Machine-learning estimates, not calculations

C on O's site next to interstitial vanadium (V, which isn't a vacancy) in hexagonal La2O3 [P-3m1] was studied in ML-estimated HSE06, where its E_bind (positive if bound) for Fermi level at the conduction band minimum equals 0.46 eV.
The F_O-Ni_i pair in alpha-quartz GeO2 [P3121] was studied in ML-predicted HSE06, where its association energy for F_O(-1) + Ni_i(0) → F_O–Ni_i(-1) equals 0.64 eV.
The 1NN complex of Mo occupying one Hf site with Sc occupying one Hf site in monoclinic HfO2 was studied in ML-HSE06, where its defect-pair binding energy for Mo_Hf(0) + Sc_Hf(-1) → Mo_Hf–Sc_Hf(-1) equals 0.05 eV.
Copper at a silicon site next to a lithium interstitial in α-quartz SiO2 [P3221] was studied in ML-estimated HSE06, where its binding energy of the complex formed via Cu_Si(0) + Li_i(+1) → Cu_Si–Li_i(+1) equals 0.75 eV.
Within ML-HSE06, a complex of lithium on the gallium site and strontium in place of one gallium atom in β-Ga2O3 is found to have a fixed-charge binding energy (q = -2) of 0.27 eV.
Within ML-HSE06, a nearest-neighbor pair of beryllium in place of one aluminum atom and arsenic on the nitrogen site in wurtzite AlN is found to have an energy gain upon As_N(+2) + Be_Al(0) → As_N–Be_Al(+2) of 2.57 eV.
Within ML-HSE06, Te on Si's site next to Y on Si's site in 4H-SiC is found to have an energy gain upon Te_Si(+1) + Y_Si(-1) → Te_Si–Y_Si(0) of 0.54 eV.
Within ML-HSE06, the As_Ga-Re_Ga pair in zinc-blende GaAs (remark: shallow levels aren't counted) is found to have a +1/0 thermodynamic level below the CBM of 0.56 eV.
Within estimated HSE06, a complex of an extra H atom between lattice sites and a single Be interstitial at nearest-neighbour separation in monoclinic ZrO2 (remark: shallow levels aren't counted) is found to have a transition level above valence band (+3/+1) of 3.25 eV.
Within ML-estimated HSE06, the Al_Sn-Be_Sn complex in rutile SnO2 [P42/mnm] (remark: shallow levels aren't counted) is found to have a (-1/-2) level measured from the valence band maximum of 1.67 eV.
The Sr_Al-Ti_Al pair in theta-Al2O3 [C2/m] was studied in estimated HSE06, where its binding energy (positive if they attract) (Fermi level at mid-gap) equals 0.83 eV.
Within estimated HSE06, Mn migration by the interstitial mechanism in Si [Fd-3m] (diamond-cubic, charge +2) is found to have a migration enthalpy of 0.75 eV.
Within ML-predicted HSE06, a complex of rhenium in place of one gallium atom and tungsten in place of one indium atom in crystalline InGaZnO4, with Ga and Zn ordered in rows is found to have a charge-conserving binding energy for Re_Ga(+1) + W_In(+2) → Re_Ga–W_In(+3) of -0.27 eV.